Rough figures, taken from calculations and perturbed at random.

Entry for AlMg/amorphous ZrO<sub>2</sub> (remark: a learned potential made the glass): approximate r2SCAN meta-GGA unrelaxed W<sub>sep</sub> = about 2.05 J/m².
Result for the fluorine interstitial defect at the interface formed by GaAs on the (001) face of germanium (1.55×10¹⁴ per cm²), approximate r2SCAN meta-GGA level, E<sub>rel</sub> of an interstitial in the GaAs interior vs. the main interface site: about 0.26 eV.
Based on approximate HSE06 hybrid DFT, the E(4-/2-) - E<sub>VBM</sub> for F on O's site next to interstitial H in wurtzite BeO (P63mc) (remark: some electrons of F_O–H_i(-4) may be the host's own; F_O–H_i(-4) may not be converged) is estimated at about 8.7 eV.
According to approximate r²SCAN (VASP, relaxed), the dopant segregation energy referenced to the bulk for B for Si in plane 5 (site 1, with 4 Si as neighbours) at a contact of amorphous Ti0.50Si0.50 on Si, sample 2 equals about -0.55 eV.
Within the approximate HSE06 hybrid DFT approximation, the dopant energy at the interface relative to that in bulk Si<sub>0.75</sub>Ge<sub>0.25</sub> for substitutional Te on Ge or Si sites at the Si<sub>0.75</sub>Ge<sub>0.25</sub>/Si(001) interface (1.69×10¹⁴ per cm²) (remark: the alloy is an ordered stand-in) takes the value about -0.04 eV.
Applied to a Σ9(221) Ir grain boundary with the atom at the expanded site removed, approximate r²SCAN (VASP, on a learned potential's structure, cutoff ev: 450, mesh ang: 32) gives the grain boundary segregation energy per defect as about -1.6 eV.
Here the migration energy (E<sub>m</sub>) for three-dimensional transport for Cu hopping between interstitial positions in zinc-blende boron arsenide (singly positive) is given by approximate HSE06 hybrid DFT as 1.2 eV.
System: the Ti<sub>5</sub>Si<sub>3</sub>–Si(111) interface, with Mg segregation (remark: this method failed its lab check); functional: approximate r²SCAN with HSE06 band edges; Schottky barrier Φ<sub>p</sub>: about 1.0 eV.
For Ni alloyed with Ca (T = 550 K), the segregation energy at the most favorable site at the approximate r2SCAN meta-GGA level of theory is -1.65 eV.
In the approximate r²SCAN+rVV10 with HSE06 band edges description of trigonal MgBr<sub>2</sub>(0001) on top of cubic CaO(100), the conduction-band offset (MgBr<sub>2</sub> minus CaO) is about -2.66 eV.
For the NiZn–diamond(110) interface (remark: this method failed its lab check), approximate r²SCAN with HSE06 band edges gives the Schottky barrier Φ<sub>n</sub> as about 3.92 eV.
